Rough figures, taken from calculations and perturbed at random.

For the E_b (neutral pair from neutral constituents, positive means attraction) for the Ga-vacancy pair (Ga_{Sn}–V_{O}) in tetragonal SnO, the approximate HSE06 hybrid DFT value is 0.81 eV.
For reference, the approximate HSE06 hybrid DFT E_b (neutral pair from neutral constituents, positive means attraction) for the F-O pair (F_{C}–O_{i}) in 4H-SiC is about 4.92 eV.
The approximate HSE06 hybrid DFT number for the E_b (neutral pair from neutral constituents, positive means attraction) of the Ga-H pair (Ga_{Ge}–H_{i}) in Ge-I is about 1.3 eV.
The E_b (neutral pair from neutral constituents, positive means attraction) that approximate HSE06 hybrid DFT assigns to the La-S pair (La_{Hf}–S_{O}) in monoclinic HfO2 (remark: a level of La_Hf–S_O may be missing) is about 2.10 eV.
The approximate HSE06 hybrid DFT number for the E_b (neutral pair from neutral constituents, positive means attraction) of In on Ga's site next to Mg on Ga's site in β-Ga2O3 (C2/m) is about 0.19 eV.
Method: approximate HSE06 hybrid DFT; property: E_b (neutral pair from neutral constituents, positive means attraction); structure: the Zn-H pair (Zn_{In}–H_{i}) in zincblende InP; value: about 1.86 eV.
Note on the Ga-N pair (Ga_{Zn}–N_{O}) in wurtzite ZnO: E_b (neutral pair from neutral constituents, positive means attraction) with approximate HSE06 hybrid DFT is 2.37 eV.
The approximate HSE06 hybrid DFT result for the E_b (neutral pair from neutral constituents, positive means attraction) of the Al-Al pair (Al_{Si}–Al_{Si}) in diamond cubic Si is 1.10 eV.
For the F-Ga pair (F_{C}–Ga_{Si}) in 4H-SiC (P6_3mc, #186), we find the approximate HSE06 hybrid DFT E_b (neutral pair from neutral constituents, positive means attraction) to be 3.85 eV.
Method: approximate HSE06 hybrid DFT; property: E_b (neutral pair from neutral constituents, positive means attraction); structure: the P-H pair (P_{Si}–H_{i}) in diamond cubic Si (Fd-3m, #227); value: 0.97 eV.
For the O-Si pair (O_{N}–Si_{Al}) in wurtzite AlN (P6_3mc, #186), the E_b (neutral pair from neutral constituents, positive means attraction) expected from approximate HSE06 hybrid DFT is 2.3 eV.
